Estimates, from a fitted model

Each compound, then its ML-estimated highest phonon frequency [meV]
Cs4Hf3S14, 60
NiS1.6Se0.4, 56
TaTiSb, 33
Li2IrS3, 47
Rb2Zn2SiGeSe7, 57
ZrI4, 29
CeSnPd0.1Pt0.9, 24
Sr2H2C3N6, 360
KCrCl3, 40
Y2C2O7, 190
Ba2BClN2, 220
SbSe, 25
K2Ca3Si3O10, 120
K4As2O7, 110
Fd-3m Sm2CoS4, 43
Eu2Sb2O7, 89